Predictions of a model fitted to DFT for possibly hypothetical materials (not first-principles results)

ML-r2SCAN run on rhombohedral GaAlO₃(10-10) slab in R-3 finished: valence band maximum below the vacuum level = 6.85 eV
ML-r2SCAN run on rhombohedral YZrCu₂As₃ in R3m finished: estimated band gap = 0.00 eV
an ML model of the study of adsorption in HSE06 (starting from r2SCAN's structures) run on hexagonal CeIr₃B₂(11-21) slab in P6/mmm finished: Ead of H using HSE06 = -0.96 eV
ML-r2SCAN+rVV10 with HSE06 band edges run on Fm-3m Na2O(111) on I4/mmm Sr2TiO4(001) finished: barrier height for holes going from the film to the substrate = 0.25 eV
ML-r2SCAN run on Ta in Im-3m, dilute La solute finished: dissolution energy from the elemental solute = 2.89 eV
ML-r2SCAN+rVV10 run on nickel germanide (210)–platinum(001) interface (remark: this method failed a lab check) finished: W_sep = 3.59 J/m^2
ML-r2SCAN+rVV10 run on body-centered cubic vanadium(110) on silicon carbide (110) [F-43m] (remark: this method failed a lab check) finished: W_sep = 4.99 J/m^2
ML-PBEsol run on YGG (Y₃Ga₅O₁₂) finished: G-modulus = 85 GPa
ML-r2SCAN+rVV10 run on hexagonal beryllium(0001) on hexagonal zinc oxide (11-20) (remark: this method failed a lab check) finished: W_sep = 1.76 J/m^2
ML-r2SCAN run on crystalline Ti₃WN₄ electrode on a-Al₂O₃, with 4.5 O/nm² at the interface (remark: a learned potential made the glass; this method failed a lab check) finished: effective work function (EWF) = 5.17 eV
ML-r2SCAN+rVV10 with HSE06 band edges run on Fm-3m PbS(100) on R-3m Cs2O(10-14), fit 3 finished: barrier height for holes going from the film to the substrate = 0.60 eV
ML-r2SCAN run on rhombohedral Ba₂₀Ta₂Mo₃ in R3m (remark: without LO-TO splitting) finished: highest-frequency Γ mode without LO–TO splitting = 196 cm-1
ML-r2SCAN run on hexagonal Mn₂Fe₄Po₄As₃Pt₄ in P-6m2 finished: plasma frequency = 2.48 eV
ML-r2SCAN run on Tl2Ca2US6 in C2/m, (20-1) surface, from the bulk band edges finished: valence band maximum below the vacuum level = 5.32 eV
ML-r2SCAN+rVV10 with HSE06 band edges run on 4H-type silicon carbide (10−10)–titanium(0001) interface finished: n-type SBH = 1.38 eV
ML-r2SCAN run on DyTm3O6 in Ibca finished: εs = 12.9
ML-r2SCAN run on glassy Si₂₄.₉Al₁₄.₆O₃₈.₁N₂₂.₄ (remark: a learned potential made the glass) finished: formation energy = -2.21 eV atom⁻¹
ML-r2SCAN+rVV10 run on glassy GeSiTe (atomic ratio Ge:Si:Te = 14:19:67) (remark: a learned potential made the glass) finished: density = 4.79 g/cm3
ML-r2SCAN+rVV10 run on CsCl-type ErMg(100) on body-centered cubic molybdenum(110) (remark: this method failed a lab check) finished: W_sep = 3.17 J/m^2
ML-r2SCAN run on monoclinic Ho₈AlNi₇Sn₈ in P2/m finished: G-modulus = 52 GPa
ML-r2SCAN run on tetragonal Cu₂MgTiS₄ in I-42m finished: εs = 11.6
ML-PBEsol run on Sc2MgCu3 in P-3m1 finished: ρ(300 K) = 30.5 micro-ohm cm
ML-r2SCAN run on Mg8PdCu2 in C2/m finished: ΔHf = -0.15 eV atom⁻¹
ML-r2SCAN run on hexagonal Ba₅La₂Pd₁₇ in P6₃/mmc finished: G-modulus = 29.7 GPa
ML-r2SCAN run on orthorhombic Au₄Fe₃Sn in Pmm2 finished: ΔHf = 0.07 eV atom⁻¹
ML-r2SCAN run on triclinic RbAlIr₂AuF₇ in P1, 300 K finished: isotope-pure lattice thermal conductivity (LTC) = 1.18 W/(m·K)
ML-r2SCAN run on V6ScSb in Pm-3 finished: bulk modulus = 144 GPa
ML-r2SCAN run on CaVO2(AsO4) in P21/c finished: electron band mass = 10.2 mₑ
ML-r2SCAN run on orthorhombic NiCd₂O₄ in Imma finished: bulk modulus = 147 GPa
ML-r2SCAN run on hexagonal W₇B₃ in P6₃mc finished: G-modulus = 148 GPa
ML-r2SCAN run on trigonal Mg₂Ti₄CN in P-3m1 finished: plasma frequency = 3.18 eV
ML-r2SCAN+rVV10 with HSE06 band edges run on body-centered cubic molybdenum(110) deposited on hexagonal gallium nitride (11-20) (remark: this method failed a lab check) finished: n-type SBH = 0.87 eV